Estimated by a model fitted to DFT

When cubic ScF3(110) with a cubic BaZrO3(110) overlayer is calculated with ML-r2SCAN+rVV10, the work of separation is 2.43 J/m².
When orthorhombic Rb2PtS2(001) with a chalcopyrite AgAlTe2(110) overlayer is calculated with ML-r2SCAN+rVV10, the work of separation is 0.3 J/m².